Q: What does ML-HSE06 hybrid DFT give for a Sr-on-Mg antisite in SrMg$_2$O$_3$ in Pmm2 (remark: further charges may be stable)?
A: The (+1/0) defect level above the top of the valence band is 0.63 eV.

Q: What does ML-r2SCAN with HSE06 band edges give for Nb on Hf's site in HfSnSi2O7 in C2 (remark: further charges may be stable)?
A: The (+1/0) defect level above the top of the valence band is 1.97 eV.

Q: What does ML-r2SCAN with HSE06 band edges give for N incorporated on the C sublattice in germanium carbide in P3m1 (remark: further charges may be stable)?
A: The (+1/0) defect level above the top of the valence band is 2.48 eV.

Q: What does ML-r2SCAN with HSE06 band edges give for a H interstitial defect in distrontium silicide in Pnma (remark: further charges may be stable)?
A: The (+1/0) defect level above the top of the valence band is 0.58 eV.